Estimated by a model fitted to DFT

Task: estimate the estimated DFT-HSE06 result for a Ti–Zn defect pair (Ti$_\text{Hf}$–Zn$_\text{Si}$) in zircon-type hafnium silicate.
Answer: binding energy (positive if they attract) (Ti_Hf(0) + Zn_Si(+1) → Ti_Hf–Zn_Si(+1)) 0.46 eV